Surrogate-model predictions

hexagonal Mn5Ge3(10-10) on top of L12 ThRh3(111)
functional: ML-r²SCAN+rVV10
separation work: 3.3 J/m^2

hexagonal NiAs(10-10) on top of rhombohedral KBrO3(11-20)
functional: ML-r²SCAN+rVV10
remark: this method failed a lab check: work of separation
separation work: 0.6 J/m^2